formula; symmetry; system; theory; remark; result
SrHfS₃; Pnma; lanthanum at the strontium position (LaSr); ML-HSE06 hybrid DFT; further charges may be stable; transition level above valence band (+1/0) 2.3 eV
a-AlZnInSnOx (Al:Zn:In:Sn = 36:30:22:12); -; -; ML-r2SCAN meta-GGA; a learned potential made the glass; static dielectric constant 12
(110)-oriented CsTaSeS₂ surface; Cmc2₁; -; ML-r2SCAN+rVV10; -; ionization energy 4.8 eV
Bi₂Ti₂O₇; P4₁; bismuth-on-titanium antisite (BiTi); ML-DD-RSH-CAM; further charges may be stable; transition level above valence band (0/-1) 1.8 eV
MnAm₂SbO₇; Imma; -; ML-r2SCAN+U; -; shear modulus 80 GPa
Ru₂SiSb; Pmc2₁; -; ML-r2SCAN meta-GGA; -; plasma frequency 2.6 eV
W(110)/Li₂CO₃(001) (zabuyelite type); -; -; ML-r2SCAN+rVV10 with HSE06 band edges; -; electron barrier 3.7 eV
amorphous P32Sb18Se50; -; -; ML-r2SCAN+rVV10; a learned potential made the glass; formation energy 0.0 eV/atom
R-3c Al2O3(0001) on Fd-3m Si(110), fit 2; -; -; ML-r2SCAN+rVV10; this method failed a lab check; work of separation 1.1 J/m²
La₉Y₃In₂₀IrPt₃; C222; -; ML-r2SCAN meta-GGA; -; bulk modulus 66 GPa
GaSb/In0.4375Al0.0625Ga0.5As0.875Sb0.125 on InAs0.5625P0.4375(001); -; -; ML-HSE06 + spin-orbit coupling; this method failed a lab check; electron barrier from the first layer into the second -0.8 eV
NiSnS4; C2/m; -; ML-r2SCAN+rVV10; -; estimated band gap 0.4 eV
Cs2PtGe; Cmcm; (310) surface; ML-r2SCAN+rVV10; -; surface energy 0.3 J/m2
HfGeTe; P4/nmm; -; ML-r2SCAN meta-GGA; -; phonon-limited resistivity at 300 K 18 μΩ cm
InP(110) with a Sc₅Si₃ overlayer; -; -; ML-r2SCAN with HSE06 band edges; this method failed a lab check; electron barrier 0.2 eV
a-Ag–Y–Si–Te (27 at.% Ag, 8 at.% Y, 22 at.% Si and 43 at.% Te); -; -; ML-r2SCAN+rVV10; a learned potential made the glass; density 6.0 g/cm³
film of Rb₂S(111) on Hf(0001); -; -; ML-r2SCAN+rVV10; this method failed a lab check; work of separation 0.7 J/m²
amorphous SiO2/HfO2 with an oxide layer of 75% Mg and 25% Zr; -; -; ML-r2SCAN meta-GGA; "a learned potential made the glass; this method failed a lab check; the HfO2 is largely crystalline"; threshold shift -0.28 V
amorphous In45Al39Si16 oxide; -; -; ML-r2SCAN meta-GGA; a learned potential made the glass; formation energy -2.6 eV/atom
W(110) on MgTiO3(10−14) (ilmenite structure); -; -; ML-r2SCAN+rVV10 with HSE06 band edges; -; electron barrier 0.9 eV
Rb2PtF6; P-3m1; -; ML-HSE06 hybrid DFT; -; electronic permittivity 2.3
Zr in the Pt matrix (T = 800 K); -; -; ML-r2SCAN meta-GGA; -; free energy of segregation to grain boundaries -0.1 eV
CsV₃O₆(SeO₃)₂; P6₃; -; ML-r2SCAN meta-GGA; -; bulk modulus 37 GPa
interface of In₀.₆₂₅Al₀.₃₇₅As₀.₂₅P₀.₇₅ with GaSb₀.₅As₀.₅ grown on GaAs(001); -; -; ML-HSE06 + spin-orbit coupling; this method failed a lab check; electron barrier from the first layer into the second 0.0 eV
Ca₄GdLu₇Te₁₆; Pm; -; ML-r2SCAN+rVV10; -; mean lattice thermal conductivity with one isotope of each element at 300 K by the Boltzmann equation in r2SCAN 1.6 W/(m K)
interface of Y₀.₅La₀.₅ScO₃ with LaScO₃ grown on BiSc₀.₂₅Lu₀.₇₅O₃(001); -; -; an ML model of a dielectric-dependent hybrid + spin-orbit coupling; this method failed a lab check; hole barrier from the first layer into the second 0.0 eV
CuCaSiO₄; Imma; -; ML-r2SCAN+U; -; estimated band gap 2.0 eV
Rb₁₂Sn₃PbBr₂₁; Amm2; -; ML-r2SCAN+rVV10; -; mean electron effective mass 4 m_e
interface of BaTi₀.₂₅Zr₀.₇₅O₃ with BaTiO₃ grown on YLuO₃(001); -; -; an ML model of a dielectric-dependent hybrid + spin-orbit coupling; this method failed a lab check; electron barrier from the first layer into the second -0.7 eV
a-GaLaMgOx (Ga:La:Mg = 50:39:11); -; -; an ML model of a learned potential; -; density 5.0 g/cm³
SnGeO2; P1; -; ML-r2SCAN+rVV10; -; mean linear thermal expansion at 300 K 13 ppm/K
Eu₂InRuO₆; C2/m; -; ML-r2SCAN+U; -; formation energy -2.4 eV/atom